# Machine-learning estimates for known or invented materials (not simulated directly)

Calculations on Sc2FeO3 [P63/mmc] with ML-r2SCAN yield an incompressibility of 173 GPa.
With ML-r2SCAN, we obtain for V4Co5Mo4 [C2/m] a Drude plasma energy ħΩ_p of 2.68 eV.
Calculations on Cs2Zn3GeP4 [C222, no. 21] with ML-r2SCAN+rVV10 yield a predicted VBM–CBM gap of 0.16 eV.
With ML-r2SCAN, we obtain for intermetallic TaCr4Ni15 [P4/mmm, no. 123] a predicted VBM–CBM gap of 0.00 eV.